At the ML-r2SCAN shifted to the HSE06 gap level, BeW<sub>7</sub>O<sub>15</sub> in P6<sub>3</sub>22, hexagonal shows an ordinary refractive index at 589 nm of 3.0. At the ML-r2SCAN+U shifted to the HSE06 gap level, Ca<sub>6</sub>Ag<sub>2</sub>RhO<sub>9</sub> in P-1, triclinic shows a zero-frequency electronic birefringence Δn(0) of 0.3. At the ML-DFT (r2SCAN) level, Ni2CeSi8O20 in I422 (at 300 K) shows an ω at 90% κ<sub>ph</sub> accumulation of 428 cm⁻¹. At the ML-DFT (r2SCAN) level, YCrZnGe<sub>2</sub> in P3m1, trigonal shows a magnetic moment per atom of 0.14 μ_B/atom. According to ML-DFT (r2SCAN), LaAu6Pb4 in P-6m2 has a ⟨ε<sub>2</sub>^inter⟩ (800–2500 nm) of 55. At the ML-r2SCAN+rVV10 level, P42/nmc HfO2(100) on Pnma NdRhO3(100) shows an interfacial dipole energy of -0.2 eV. At the ML-DFT (r2SCAN) level, Sr2ScSbO6 in P21/c shows an α<sub>e</sub> of 2.3. At the ML-r2SCAN+U level, Rh<sub>9</sub>CrO<sub>12</sub>(BO<sub>3</sub>)<sub>2</sub> in I4<sub>1</sub>/a, tetragonal shows a Poisson's ratio of 0.33. According to ML-DFT (r2SCAN), Tm<sub>9</sub>TaAl<sub>13</sub>GaRh in P-1, triclinic has an imaginary part of the interband dielectric function at 1.5 eV of 29. At the ML-DFT (r2SCAN) level, HfTaCr in Imma, orthorhombic shows a real part of the relative permittivity at 633 nm of 0. At the ML-DFT (r2SCAN) level, La<sub>3</sub>RuPt in P2<sub>1</sub>/c, monoclinic shows a ρ<sub>0λ</sub> along the best axis of 29 ×10⁻¹⁶ Ω m². According to ML-r2SCAN+rVV10, the cubic RhSi (111)/pyrochlore La<sub>2</sub>Sn<sub>2</sub>O<sub>7</sub> (100) interface has a shortest nearest-neighbor distance across the interface of 1.6 Å. According to ML-DD-RSH-CAM, interstitial H in BiIn2Se4 in P4/nnc (remark: further charges may be stable) has a (0/−1) CTL below the CBM of 0.9 eV. At the ML-r2SCAN+rVV10 level, Ag<sub>2</sub>HgSnSe<sub>3</sub>S in P1, triclinic shows a T<sub>D</sub> derived from the average phonon frequency of 242 K. At the ML-DFT (r2SCAN) level, GeRuO4 in C2/c shows a T<sub>D</sub> derived from the average phonon frequency of 792 K. According to ML-r2SCAN+rVV10 and r2SCAN, CsNdSiS4 in P212121 has an elastic stiffness constant C<sub>66</sub> of 16 GPa.